ML-r2SCAN+rVV10 predicts that the scandium sulfide Sc5S7 (No. 2) has a solar-weighted absorptance of an optically thick sample of 74.8 %. ML-r²SCAN predicts that Au5Zn4Mg2LaBa (No. 65) has a solar-weighted absorptance of an optically thick sample of 30.0 %. ML-r²SCAN predicts that the barium nickel phosphide BaNi2P2 (No. 139) has a solar-weighted absorptance of an optically thick sample of 47.1 %. ML-r²SCAN predicts that the niobium tin iridium oxide Nb4SnIr2O (No. 187) has a solar-weighted absorptance of an optically thick sample of 40.2 %. ML-r2SCAN+rVV10 predicts that Bi3La6Se5S5 (No. 191) has a solar-weighted absorptance of an optically thick sample of 67.4 %. ML-r²SCAN predicts that intermetallic Mg3TaSn4 (No. 123) has a solar-weighted absorptance of an optically thick sample of 30.6 %. ML-r2SCAN+rVV10 predicts that AlNb3TeSe7 (No. 143) has a solar-weighted absorptance of an optically thick sample of 66.9 %. ML-r²SCAN gives intermetallic Zr2AgZn16 (No. 8) a solar-weighted absorptance of an optically thick sample of 40.2 %. ML-r²SCAN gives intermetallic Mg3Ag3Mn2Ga (No. 189) a solar-weighted absorptance of an optically thick sample of 30.3 %. ML-r²SCAN predicts that the strontium nickel boride Sr2Ni3B6 (No. 12) has a solar-weighted absorptance of an optically thick sample of 48.3 %. ML-r²SCAN gives intermetallic Mg3Zn2Cd2 (No. 2) a solar-weighted absorptance of an optically thick sample of 17.4 %. ML-r²SCAN predicts that intermetallic BaMg3Al3 (No. 223) has a solar-weighted absorptance of an optically thick sample of 34.6 %. ML-r²SCAN predicts that Ag2Ba2GeAs (No. 187) has a solar-weighted absorptance of an optically thick sample of 59.0 %. ML-r²SCAN predicts that V3Mn4Ti3Si3B3 (No. 194) has a solar-weighted absorptance of an optically thick sample of 44.0 %. ML-r²SCAN predicts that intermetallic In2SnAl2 (No. 59) has a solar-weighted absorptance of an optically thick sample of 14.8 %. ML-r²SCAN gives the holmium uranium silicide Ho6U3Si14 (No. 6) a solar-weighted absorptance of an optically thick sample of 44.3 %.